{"formula": "Ta2MoTe6", "sg": "C2/m", "xc": "ML-r2SCAN+rVV10", "predicted bandgap [eV]": 0.00}
{"formula": "MgGa2GeN4", "sg": "#121", "case": "point defect Si_Ge", "xc": "ML-r2SCAN with HSE06 band edges", "remark": "further charges may be stable", "(0/-1) level relative to the valence band maximum [eV]": 3.84}
{"formula": "Hf2NbMn9", "sg": "R-3m", "xc": "ML-PBEsol", "shear modulus μ [GPa]": 74}
{"formula": "stack of two CaHCl monolayers", "xc": "ML-r2SCAN+rVV10", "remark": "this method failed a lab check", "work of separation [J m⁻²]": 0.363}
{"formula": "Na6NiBr8", "sg": "#225", "case": "point defect V_Na, at the defect's most favorable μ limit", "xc": "ML-r2SCAN with HSE06 band edges", "remark": "further charges may be stable", "defect formation energy E^f for a mid-gap Fermi level [eV]": 0.61}
{"formula": "LaGaN", "sg": "R-3m", "case": "(10-11) surface", "xc": "ML-r2SCAN+rVV10", "electron work function [eV]": 3.10}
{"formula": "InPO4", "sg": "#60", "xc": "ML-r2SCAN+rVV10, averaged at 300 K", "mean hole effective mass mh* [m_0]": 3.6}
{"formula": "Pna21 CdP2(100) on R-3m CaGa2As2(11-20)", "xc": "ML-r2SCAN+rVV10", "remark": "this method failed a lab check", "work of separation [J m⁻²]": 0.83}
{"formula": "AgCd2GaS4(010)/AgInO2(01-12)", "xc": "ML-r2SCAN+rVV10", "remark": "this method failed a lab check", "work of separation [J m⁻²]": 0.78}
{"formula": "a-Sr0.8Si0.2O2/GaN insulator-semiconductor interface", "xc": "ML-r2SCAN with hybrid band edges", "remark": "a learned potential made the glass; this method failed a lab check", "conduction band discontinuity (Sr0.8Si0.2O2 relative to GaN) [eV]": 2.07}
{"formula": "Y8CoCrSn2", "sg": "#10", "case": "(010) facet", "xc": "ML-r2SCAN", "electron work function [eV]": 3.20}
{"formula": "SiGe (Ge fraction 0.75)–GaAsP (P fraction 0.25) heterointerface on Ge(001)", "xc": "ML-HSE06 + SOC", "remark": "this method failed a lab check", "valence band offset ΔEv (positive if lower in GaAs0.75P0.25) [eV]": 0.42}